Approximate values from a learned model

Cl6NaRb2Sc (Fm-3m)
functional: ML-r2SCAN+rVV10
modulus of rigidity: 14.8 GPa

amorphous In46Sn24Mo24Ge6 oxide
functional: ML-r2SCAN+rVV10
remark: a learned potential made the glass
Young's modulus E: 92 GPa

ordered Si0.5Ge0.5(111) surface (P2_1/m)
functional: ML-DFT-r2SCAN
VBM depth below vacuum: 4.88 eV

InN7Y7 (I4/mmm)
functional: ML-r2SCANh
estimated band-gap energy: 0.00 eV